Learned estimates of DFT results for known or invented materials (not calculations)

ML-r2SCAN+rVV10 predicts that a-Ge₂₂S₄₄Sb₃₄ (remark: a learned potential made the glass) has a formation energy of -0.12 eV/atom.
ML-r2SCAN+rVV10 gives a-Ga₂₄Ge₃₉Se₂₁Sn₁₆ (remark: a learned potential made the glass) a formation energy of -0.06 eV/atom.
ML-r2SCAN+rVV10 predicts that a-HfLaSiOxNy (Hf:La:Si = 50:39:11, O:N = 50:50) (remark: a learned potential made the glass) has a formation energy of -2.62 eV/atom.
ML-r2SCAN+rVV10 predicts that a-Hf₀.₅₈Si₀.₃₄Al₀.₀₈O₁.₉₆ (remark: a learned potential made the glass) has a formation energy of -3.40 eV/atom.